Estimated by a model fitted to DFT

monoclinic zirconium oxide (ZrO2) in P21/c, ruthenium diffusing interstitially, monoclinic, +3 charge state
functional: surrogate DFT (r2SCAN)
migration barrier: 3.06 eV

rhombohedral aluminum oxide (Al2O3) in R-3c, tantalum diffusing interstitially, corundum, +3 charge state
functional: estimated hybrid DFT (HSE06)
migration barrier: 3.43 eV